Output of a DFT surrogate for materials that may not exist (not calculations)

* HgCd2O3 [R-3m], Ag on Hg's site: an ML model of the study of a defect (r²SCAN, against HSE06's band edges, with one trapped carrier's self-interaction removed) (remark: further charges may be stable) formation energy of the defect with the Fermi level at mid-gap, under growth conditions that favour it 1.43 eV
* Nb6NiGa2 [P-62m]: ML-r²SCAN plasma frequency 3.31 eV
* CuGa7As6Te2 [Cmm2]: ML-r²SCAN, averaged at 300 K, over all directions ⟨m_h*⟩ 0.47 mₑ
* CaThSi3Sn3 [Cmm2]: ML-r²SCAN (remark: without LO-TO splitting) ω_max(Γ) 359 1/cm
* CaLaPd4Ge4 (calcium lanthanum palladium germanide) [P4/mmm]: ML-r²SCAN G 34.4 GPa
* SnSe2 monolayer in contact with RhTe2: ML-r²SCAN+rVV10 with HSE06 band edges (remark: this method failed a lab check) n-type Schottky barrier 0.17 eV
* Li2TaTiSbO8 [P-1]: ML-r²SCAN (remark: without LO-TO splitting) ω_max(Γ) 852 1/cm
* In2GaBi intermetallic [P21/m]: ML-r²SCAN+rVV10 G 11.1 GPa
* CsMgAuSe2 (cesium magnesium gold selenide) [Cm], Sr at the Cs position: ML-r²SCAN+rVV10 with HSE06 band edges (remark: further charges may be stable) transition level ε(0/+1) measured from the VBM 2.47 eV
* In0.0625Ga0.9375Sb/Al0.6875Ga0.3125As0.75Sb0.25 on AlAs0.25Sb0.75(001): ML-HSE06 + spin-orbit coupling (remark: this method failed a lab check) barrier height for holes going from In0.0625Ga0.9375Sb to Al0.6875Ga0.3125As0.75Sb0.25 0.63 eV
* Ca3Pb3Al6Te16 (calcium lead aluminum telluride) [R-3m], (0001) face: ML-r²SCAN work function 5.89 eV
* monolayer ZrS2 on PdTe2: ML-r²SCAN+rVV10 with HSE06 band edges (remark: this method failed a lab check) n-type Schottky barrier 0.30 eV
* In0.5Al0.5As/InAs on GaSb(001): ML-HSE06 + spin-orbit coupling (remark: this method failed a lab check) barrier height for holes going from In0.5Al0.5As to InAs -0.10 eV
* K2ThTeI2Cl4F4 [P-1]: ML-r²SCAN+rVV10 m_h* 3.4 mₑ
* In31AlN32 (indium aluminum nitride) [Pm-3m]: ML-HSE06 predicted E_g 0.79 eV
* Si18Ge24Te28Se30 glass: ML-r²SCAN+rVV10 (remark: a learned potential made the glass) formation energy per atom (E_form) -0.11 eV atom⁻¹